Machine-learning estimates, not calculations

According to surrogate HSE, Ag on Hf's site next to interstitial H in monoclinic HfO2 (P21/c) has an Eb (positive means attraction) for Fermi level at the host's own trapped hole's level of 0.12 eV.
According to surrogate HSE, a pair made of interstitial oxygen and an interstitial cobalt atom in monoclinic Ga2O3 (remark: shallow levels aren't counted) has an ε(2+/3+) − Ev of 0.6 eV.
At the ML-estimated r²SCAN level, vacancy-assisted diffusion of substitutional bismuth on carbon sites in 4H-SiC (No. 186) (1+ charge state) shows a migration barrier of 6.15 eV.
At the estimated HSE level, a pair made of a lithium-for-silicon substitution and a germanium-for-silicon substitution in alpha-quartz SiO2 (remark: shallow levels aren't counted) shows an ε(1−/0) − Ev of 2.23 eV.
At the ML-HSE level, a pair made of a germanium-for-indium substitution and a beryllium-for-gallium substitution in InGaZnO4 (No. 10) (chemically ordered alloy) (remark: shallow levels aren't counted) shows an ε(0/1+) − Ev of 0.51 eV.
At the ML-HSE level, a pair made of an interstitial lithium atom and an interstitial iron atom in sapphire (Al2O3) shows an Eb (positive means attraction) for neutral pair from neutral constituents of 0.75 eV.
According to ML-estimated HSE, a pair made of a manganese-for-gallium substitution and an iron-for-gallium substitution in GaN has an Eb (positive means attraction) for Fe(Ga)^0 + Mn(Ga)^0 ⇌ (Fe(Ga)–Mn(Ga))^0 of 0.22 eV.
According to ML-predicted HSE, a pair made of a tantalum-for-aluminum substitution and a lithium-for-aluminum substitution in AlN has an Eb (positive means attraction) for Li(Al)^2- + Ta(Al)^0 ⇌ (Li(Al)–Ta(Al))^2- of 0.33 eV.
At the ML-estimated HSE level, vacancy-assisted diffusion of substitutional tantalum on cadmium sites in CdTe (1+ charge state) shows a migration barrier of 1.56 eV.
According to ML-HSE, Bi migration by the interstitial mechanism in BAs (F-43m) (zinc-blende, charge 0) has a migration barrier of 1.82 eV.
According to ML-estimated HSE, tungsten interstitial migration in α-quartz GeO2 (No. 152) (4+ charge state) has a migration barrier of 1.41 eV.
At the surrogate HSE level, a pair made of an oxygen vacancy and an indium-for-silicon substitution in Si2N2O (No. 36) shows an Eb (positive means attraction) for Fermi level at the valence band maximum of 2.12 eV.
At the ML-estimated HSE level, a pair made of a zinc vacancy and a strontium-for-zinc substitution in ZnO shows an Eb (positive means attraction) for Sr(Zn)^0 + V(Zn)^1+ ⇌ (Sr(Zn)–V(Zn))^1+ of 1.03 eV.
According to estimated HSE, a pair made of a scandium-for-calcium substitution and a molybdenum-for-calcium substitution in cubic CaF2 has an Eb (positive means attraction) for Mo(Ca)^1- + Sc(Ca)^1- ⇌ (Mo(Ca)–Sc(Ca))^2- of 0.7 eV.
According to ML-estimated HSE, a vacancy of Zn next to interstitial Ni in zinc-blende ZnSe (F-43m) has an Eb (positive means attraction) for Fermi level at the valence band maximum of 0.99 eV.
At the ML-estimated HSE level, a pair made of an interstitial hydrogen atom and titanium on a lattice site in Si (remark: shallow levels aren't counted) shows an Ec − ε(1−/1+) of 0.42 eV.
According to ML-r²SCAN, In migration by the interstitial mechanism in Y3Al5O12 (Ia-3d) (garnet, charge +3) has a migration barrier of 1.04 eV.
At the ML-predicted HSE level, a pair made of an interstitial chlorine atom and an interstitial beryllium atom in C (No. 227) shows an Eb (positive means attraction) for Fermi level at the conduction band minimum of 1.73 eV.
According to ML-predicted HSE, a pair made of a zinc-for-hafnium substitution and a strontium-for-zirconium substitution in ordered Hf0.5Zr0.5O2 (No. 7) (chemically ordered alloy) (remark: shallow levels aren't counted) has an ε(0/1+) − Ev of 0.6 eV.
At the ML-estimated r²SCAN level, vacancy-assisted diffusion of substitutional fluorine on aluminum sites in Al shows a migration barrier of 1.05 eV.
According to ML-HSE, a pair made of an oxygen vacancy and a chlorine-for-oxygen substitution in cubic Sc2O3 has an Eb (positive means attraction) for Cl(O)^1+ + V(O)^2+ ⇌ (Cl(O)–V(O))^3+ of 0.1 eV.
At the surrogate HSE level, a pair made of a nitrogen-for-oxygen substitution and a magnesium-for-yttrium substitution in cubic Y2O3 (remark: shallow levels aren't counted) shows an ε(1+/2+) − Ev of 1.9 eV.
At the estimated HSE level, a pair made of an interstitial nitrogen atom and a carbon-for-oxygen substitution in rutile TiO2 (remark: shallow levels aren't counted) shows an ε(7+/8+) − Ev of 0.77 eV.
According to ML-HSE, a pair made of chlorine on a lattice site and boron on a lattice site in Ge (remark: shallow levels aren't counted) has an ε(1+/2+) − Ev of 0.3 eV.
At the ML-estimated HSE level, K on Ga's site next to interstitial Li in zinc-blende GaAs (F-43m) (remark: shallow levels aren't counted) shows an ε(0/1+) − Ev of 0.21 eV.
According to estimated HSE, Cl on P's site next to Ta on In's site in zinc-blende InP (F-43m) has an Eb (positive means attraction) for Fermi level at the conduction band minimum of 0.72 eV.
At the estimated HSE level, a pair made of an interstitial hydrogen atom and a manganese-for-indium substitution in bixbyite In2O3 (No. 206) (remark: shallow levels aren't counted) shows an ε(2+/3+) − Ev of 0.17 eV.
At the ML-HSE level, a pair made of an interstitial cobalt atom and a nitrogen vacancy in zinc blende BN (remark: shallow levels aren't counted) shows an ε(0/1+) − Ev of 3.43 eV.
At the estimated r²SCAN level, vacancy-assisted diffusion of substitutional tantalum on titanium sites in rock salt TiC (No. 225) shows a migration barrier of 5.5 eV.
According to estimated HSE, As on O's site next to interstitial Cr in tetragonal SrTiO3 (I4/mcm) has an Eb (positive means attraction) for As(O)^1- + Cr(i)^2+ ⇌ (As(O)–Cr(i))^1+ of 0.56 eV.
At the ML-estimated r²SCAN level, Be migration by the interstitial mechanism in YF3 (Pnma) (orthorhombic, charge +2) shows a migration barrier of 0.93 eV.
According to ML-HSE, a pair made of a titanium-for-zirconium substitution and a titanium-for-zirconium substitution in baddeleyite (ZrO2) has an Eb (positive means attraction) for Ti(Zr)^1- + Ti(Zr)^1- ⇌ (Ti(Zr)–Ti(Zr))^2- of -0.11 eV.